Machine-learning estimates for materials that may not exist

crystal & symmetry & theory & vibrational free energy at 100 K [meV per atom] \\
\hline
Ag3LiS2 & I4132 & ML-r2SCAN & 19.2 \\
Ca₃₀GeFeO₃₂ & Pmmm & ML-r2SCAN+U & 54.0 \\
Cu₃MnTe₂S₂ & Cmm2 & ML-r2SCAN & 25.5 \\
NbBiO4 & Pna21 & ML-r2SCAN & 57.9 \\
Y₂PbS₅ & Pbam & ML-r2SCAN & 30.4 \\
Sn(BF₄)₃ & P6₃/m & ML-r2SCAN & 75.9 \\
Dy₆La₂N & P-42m & ML-r2SCAN & 11.8 \\
Fe₂ZrV & Fm-3m & ML-r2SCAN & 31.0 \\
RbNb₂AsSe₁₀ & Pc & ML-r2SCAN & 20.1 \\
Co3Sn3Te4Se5 & P-1 & ML-r2SCAN & 18.2 \\
RbNdSe2 & R-3m & ML-r2SCAN & 12.3 \\
MoNb₃Se₆ & R-3 & ML-r2SCAN & 31.2 \\